Calculated results with some random noise added

SiC (F-43m), Ge migration by the interstitial mechanism, 3C, charge 0 by approximate r2SCAN => migration barrier (in all three dimensions) 1.88 eV